Surrogate-model predictions

C49 ZrSi2 (021) covered by orthorhombic ScGe2 (021) | ML-r²SCAN+rVV10 | ideal work of separation (W_sep): 2.92 J m-2
rhombohedral CdCN2 (01-12) covered by orthorhombic Mo2C (010) | ML-r²SCAN+rVV10 (remark: this method failed a lab check: work of separation) | ideal work of separation (W_sep): 1.98 J m-2